formula, space group, case, theory, defect formation enthalpy ΔH_f [eV]
Y₈Si₃Te₄Se, P6̄m2, "neutral V_Se defect, at the Se-rich extreme", ML-r2SCAN+rVV10, 4.93
LiPdZn₂, Fm3̄m, "neutral V_Li defect, at the Li-rich extreme", ML-r²SCAN, 1.15
InTiO, Pmmn, "neutral O vacancy, O-rich", ML-r²SCAN, 5.42
LiErSe2, R-3m, "neutral Se vacancy, Se-rich", ML-r²SCAN, 4.80
LaSc₃O₆, Pc, "neutral V_Sc defect, at the Sc-rich extreme", ML-r²SCAN, 12.52
AgCuO₂, R3̄m, "neutral V_O defect, at the O-rich extreme", ML-r²SCAN, 1.74
In₂AsN, P2₁, "neutral V_N defect, at the N-rich extreme", ML-r²SCAN, 0.77
TiTa₂, P3̄m1, "neutral V_Ta defect, at the Ta-rich extreme", ML-r²SCAN, 2.86
LaAgBiSb₃O₁₁, P23, "neutral V_O defect, at the O-rich extreme", ML-r²SCAN, 2.82
YCu₂Ir₅O₁₂, Immm, "neutral V_O defect, at the O-rich extreme", ML-r²SCAN, 2.92
Ag₂SiTe₃, Cmc2₁, "neutral V_Ag defect, at the Ag-rich extreme", ML-r2SCAN+rVV10, 0.19
ScZrMnAl₃, P6₃mc, "neutral V_Al defect, at the Al-rich extreme", ML-r²SCAN, 2.54
Ga₆ThTe₈, P1̄, "neutral V_Ga defect, at the Ga-rich extreme", ML-r2SCAN+rVV10, 1.21
Zr2Ni2In, P4/mbm, "neutral Zr vacancy, Zr-rich", ML-r²SCAN, 3.70
Hf₂Mo₂N, P4/nmm, "neutral V_N defect, at the N-rich extreme", ML-r²SCAN, 3.83
Y₄Sb₃S, Pm3̄m, "neutral V_S defect, at the S-rich extreme", ML-r2SCAN+rVV10, 5.06